| formula | symmetry | system | method | result |
|---|---|---|---|---|
| MgAg<sub>2</sub>GeTe<sub>4</sub> | #121 | - | ML-r2SCAN+rVV10 | κ<sub>L</sub> (avg., isotopically pure, 300 K, r2SCAN-BTE) 1.01 W m-1 K-1 |
| Li<sub>4</sub>Sb<sub>3</sub>NbO<sub>12</sub> | #146 | - | ML-r2SCAN | κ<sub>L</sub> (avg., isotopically pure, 300 K, r2SCAN-BTE) 8.7 W m-1 K-1 |
| GaCrSe3 | R3m | temperature: 300 | ML-r2SCAN+rVV10 | κ<sub>L</sub> (avg., isotopically pure, 300 K, r2SCAN-BTE) 17.0 W m-1 K-1 |
| RuCaO<sub>5</sub> | #14 | - | ML-r2SCAN | κ<sub>L</sub> (avg., isotopically pure, 300 K, r2SCAN-BTE) 1.76 W m-1 K-1 |
| In<sub>4</sub>BaSe<sub>7</sub> | #7 | temperature: 300 | ML-r2SCAN | κ<sub>L</sub> (avg., isotopically pure, 300 K, r2SCAN-BTE) 0.315 W m-1 K-1 |
| SrCo2(VO4)2 | P-1 | at 300 K | ML-r2SCAN+U | monoisotopic lattice thermal conductivity 2.43 W m-1 K-1 |
| Ba2ScPaO6 | C2/m | at 300 K | ML-r2SCAN | monoisotopic lattice thermal conductivity 2.47 W m-1 K-1 |
| MgHgCd2Se4 | I-42m | - | ML-r2SCAN+rVV10 | κ<sub>L</sub> (avg., isotopically pure, 300 K, r2SCAN-BTE) 1.32 W m-1 K-1 |
| VLaSr<sub>2</sub>O<sub>6</sub> | #148 | for T = 300 K | ML-r2SCAN | monoisotopic lattice thermal conductivity 1.24 W m-1 K-1 |
| Rb<sub>3</sub>PaN<sub>4</sub>(NH)<sub>2</sub>·2H<sub>2</sub>O | #14 | for T = 300 K | ML-r2SCAN | monoisotopic lattice thermal conductivity 0.86 W m-1 K-1 |
| ordered Ba<sub>0.5</sub>Ca<sub>0.5</sub>SnO<sub>3</sub> | #26 | for T = 300 K | ML-r2SCAN | monoisotopic lattice thermal conductivity 4.1 W m-1 K-1 |
| Al<sub>2</sub>H<sub>3</sub>F<sub>3</sub> | #1 | temperature: 300 | ML-r2SCAN | κ<sub>L</sub> (avg., isotopically pure, 300 K, r2SCAN-BTE) 18.8 W m-1 K-1 |
| Cs2CuNbTe4 | Fddd | temperature: 300 | ML-r2SCAN+rVV10 | κ<sub>L</sub> (avg., isotopically pure, 300 K, r2SCAN-BTE) 0.52 W m-1 K-1 |
| MgCd2As2 | Ibca | temperature: 300 | ML-r2SCAN | κ<sub>L</sub> (avg., isotopically pure, 300 K, r2SCAN-BTE) 0.83 W m-1 K-1 |
| AgFe<sub>2</sub>HfNO<sub>8</sub> | #62 | - | ML-r2SCAN | κ<sub>L</sub> (avg., isotopically pure, 300 K, r2SCAN-BTE) 1.72 W m-1 K-1 |
| AgScBaTe<sub>3</sub> | #63 | - | ML-r2SCAN+rVV10 | κ<sub>L</sub> (avg., isotopically pure, 300 K, r2SCAN-BTE) 1.34 W m-1 K-1 |
| Hg<sub>2</sub>AgBSe<sub>4</sub> | #82 | - | ML-r2SCAN+D4 | κ<sub>L</sub> (avg., isotopically pure, 300 K, r2SCAN-BTE) 0.34 W m-1 K-1 |
| RaMg(TeO3)2 | Pnma | temperature: 300 | ML-r2SCAN | κ<sub>L</sub> (avg., isotopically pure, 300 K, r2SCAN-BTE) 1.16 W m-1 K-1 |
| ordered Cs<sub>0.875</sub>Li<sub>0.125</sub>Pb | #205 | temperature: 300 | ML-r2SCAN+rVV10 | κ<sub>L</sub> (avg., isotopically pure, 300 K, r2SCAN-BTE) 0.240 W m-1 K-1 |
| CoMgBaN<sub>2</sub> | #12 | for T = 300 K | ML-r2SCAN | monoisotopic lattice thermal conductivity 5.1 W m-1 K-1 |
| La<sub>2</sub>TeSeF<sub>2</sub> | #1 | - | ML-r2SCAN | κ<sub>L</sub> (avg., isotopically pure, 300 K, r2SCAN-BTE) 2.39 W m-1 K-1 |
| C6H12CaO12S2 | P-1 | at 300 K | ML-r2SCAN | monoisotopic lattice thermal conductivity 1.42 W m-1 K-1 |
| ordered Mg<sub>0.0625</sub>Hg<sub>0.4375</sub>Zn<sub>0.5</sub>S | #188 | for T = 300 K | ML-r2SCAN | monoisotopic lattice thermal conductivity 1.14 W m-1 K-1 |
| V<sub>5</sub>SbO<sub>15</sub> | #32 | - | ML-r2SCAN | κ<sub>L</sub> (avg., isotopically pure, 300 K, r2SCAN-BTE) 2.27 W m-1 K-1 |
| AgGaScCsS<sub>5</sub> | #63 | for T = 300 K | ML-r2SCAN+rVV10 | monoisotopic lattice thermal conductivity 1.38 W m-1 K-1 |
| TaAcO<sub>4</sub> | #13 | temperature: 300 | ML-r2SCAN | κ<sub>L</sub> (avg., isotopically pure, 300 K, r2SCAN-BTE) 5.9 W m-1 K-1 |
| Nb<sub>2</sub>Li<sub>2</sub>Ba<sub>3</sub>O<sub>12</sub> | #20 | - | ML-r2SCAN | κ<sub>L</sub> (avg., isotopically pure, 300 K, r2SCAN-BTE) 1.41 W m-1 K-1 |
| ordered K<sub>1.5</sub>Na<sub>0.5</sub>HfTe<sub>3</sub> | #12 | for T = 300 K | ML-r2SCAN+rVV10 | monoisotopic lattice thermal conductivity 1.24 W m-1 K-1 |
| PtCuY<sub>4</sub>Ba<sub>2</sub>O<sub>10</sub> | #65 | for T = 300 K | ML-r2SCAN | monoisotopic lattice thermal conductivity 3.7 W m-1 K-1 |
| K2Na2ScIn3O8 | R-3m | at 300 K | ML-r2SCAN | monoisotopic lattice thermal conductivity 7.2 W m-1 K-1 |
| CaSi<sub>3</sub>Pb<sub>2</sub>O<sub>9</sub> | #7 | temperature: 300 | ML-r2SCAN | κ<sub>L</sub> (avg., isotopically pure, 300 K, r2SCAN-BTE) 1.07 W m-1 K-1 |
| V<sub>2</sub>Cu<sub>2</sub>Te<sub>3</sub> | #194 | for T = 300 K | ML-r2SCAN | monoisotopic lattice thermal conductivity 1.68 W m-1 K-1 |